Calculated results with some random noise added

Crystal  Space group  System  Functional  Remark  Result
HfZrO4  Pc  vacancy of Hf next to a vacancy of O, an ordered alloy  approximate hybrid DFT (HSE06)  the host may rearrange around v_Hf–v_O(+2); a lower state of v_Hf–v_O(+2) may be missing; v_Hf(0) can rearrange into a lower defect; the host may rearrange around v_Hf(0); v_Hf can rearrange into a lower defect  binding energy (positive if they attract) (v_Hf(0) + v_O(+2) → v_Hf–v_O(+2)) 1.63 eV
h-BN  -  C-Al pair (C_B–Al_B)  approximate hybrid DFT (HSE06)  some electrons of Al_B–C_B(-2) may be the host's own; the host may rearrange around Al_B–C_B(-2); some electrons of Al_B(-2) may be the host's own  binding energy (positive if they attract) (Al_B(-2) + C_B(0) → Al_B–C_B(-2)) 0.3 eV
GaInO₄Zn  P2/m  Mg-Li pair (Mg_Zn–Li_Zn), ordered mixed crystal  approximate hybrid DFT (HSE06)  -  binding energy (positive if they attract) (Li_Zn(+1) + Mg_Zn(0) → Li_Zn–Mg_Zn(+1)) 0.23 eV
4H-CSi  -  C-As pair (Cᵢ–As_Si)  approximate hybrid DFT (HSE06)  -  transition level above valence band (+2/+1) 1.06 eV
monoclinic O₂Zr  -  vacancy-Cl pair (V_O–Cl_O)  approximate hybrid DFT (HSE06)  -  transition level above valence band (+3/+2) 4.02 eV
zincblende GaSb  F4̄3m  migration of the Ta interstitial, q = +1, unpaired electrons: 2  approximate DFT (r2SCAN)  The search reached its limit of time before it had tried every likely hop, so a lower path is likelier than usual  migration barrier (in all three dimensions) 0.97 eV
zincblende InP  -  vacancy-S pair (V_P–S_P)  approximate hybrid DFT (HSE06)  the host may rearrange around S_P–v_P(0)  binding energy (positive if they attract) (between neutral defects) 0.9 eV
β-Ga₂O₃  C2/m  Mg-C pair (Mg_Ga–C_O)  approximate hybrid DFT (HSE06)  the host may rearrange around C_O–Mg_Ga(+1)  transition level above valence band (+2/+1) 2.54 eV
wurtzite GaN  -  Ca-for-Ga substitution  approximate hybrid DFT (HSE06)  -  transition level above valence band (0/-1) 0.81 eV
2H-AlN  -  vacancy-C pair (V_N–C_N)  approximate hybrid DFT (HSE06)  -  binding energy (positive if they attract) (C_N(-1) + v_N(+1) → C_N–v_N(0)) 0.72 eV
cubic O₃Sc₂  Ia3̄  vacancy-N pair (V_Sc–N_O)  approximate hybrid DFT (HSE06)  -  transition level below conduction band (-3/-4) 1.42 eV
cubic SeZn  -  H-In pair (Hᵢ–In_Zn)  approximate hybrid DFT (HSE06)  -  transition level above valence band (+2/0) 1.26 eV